Estimated by a model fitted to DFT

| formula | symmetry | case | theory | remark | result |
|---|---|---|---|---|---|
| BN | F-43m | Zn on B's site next to Zn on B's site | ML-DFT-HSE06 | shallow levels aren't counted | transition level above valence band (+1/0) 0.14 eV |
| polar orthorhombic HfO2 | Pca2_1, No. 29 | manganese-silicon pair (Mn_Hf–Si_Hf) | ML-predicted DFT-HSE06 | shallow levels aren't counted | transition level above valence band (+3/+2) 0.72 eV |
| 4H-CSi | P6_3mc, No. 186 | zinc-chromium pair (Zn_Si–Cr_i) | ML-DFT-HSE06 | shallow levels aren't counted | transition level above valence band (+1/0) 0.39 eV |
| cubic Sc2O3 | Ia-3 | Ag on Sc's site next to interstitial Mn | ML-predicted DFT-HSE06 | shallow levels aren't counted | transition level above valence band (-2/-3) 5.59 eV |
| 2H-WSe2 | P63/mmc | Sc on W's site next to interstitial Fe | ML-predicted DFT-HSE06 | shallow levels aren't counted | transition level above valence band (+1/0) 0.19 eV |
| Si | - | iron-lithium pair (Fe_i–Li_i) | ML-predicted DFT-HSE06 | shallow levels aren't counted | transition level above valence band (+2/+1) 0.31 eV |
| monoclinic O2Zr | - | indium-nitrogen pair (In_Zr–N_i) | ML-estimated DFT-HSE06 | shallow levels aren't counted | transition level above valence band (+2/+1) 1.33 eV |
| β-Si3N4 | P63/m | Ga on N's site next to P on N's site | ML-predicted DFT-HSE06 | shallow levels aren't counted | transition level above valence band (+1/0) 2.14 eV |
| rutile GeO2 | P4_2/mnm, No. 136 | silver-nitrogen pair (Ag_Ge–N_O) | surrogate DFT-HSE06 | shallow levels aren't counted | transition level above valence band (+4/+2) 0.54 eV |
| zinc-blende GaAs | F-43m | Be on Ga's site next to interstitial Ni | surrogate DFT-HSE06 | shallow levels aren't counted | transition level above valence band (+1/0) 0.35 eV |
| HfO4Zr | Pc, No. 7 | zinc-hydrogen pair (Zn_Hf–H_i), long-range-ordered alloy | ML-DFT-HSE06 | shallow levels aren't counted | transition level above valence band (-3/-5) 5.54 eV |
| corundum (Al2O3) | - | tungsten-hydrogen pair (W_Al–H_i) | surrogate DFT-HSE06 | shallow levels aren't counted | transition level above valence band (+3/+2) 2.85 eV |
| wurtzite GaN | P63mc | Li on Ga's site next to a vacancy of Ga | ML-DFT-HSE06 | shallow levels aren't counted | transition level above valence band (-2/-3) 2.37 eV |
| cubic Y2O3 | Ia-3 | Ti on Y's site next to interstitial vanadium (V, which isn't a vacancy) | ML-DFT-HSE06 | shallow levels aren't counted | transition level above valence band (+3/+2) 2.87 eV |
| hexagonal La2O3 | - | phosphorus-phosphorus pair (P_La–P_La) | ML-estimated DFT-HSE06 | shallow levels aren't counted | transition level above valence band (+2/0) 3.64 eV |
| rutile O2Sn | - | silicon-copper pair (Si_Sn–Cu_i) | surrogate DFT-HSE06 | shallow levels aren't counted | transition level above valence band (+2/+1) 1.71 eV |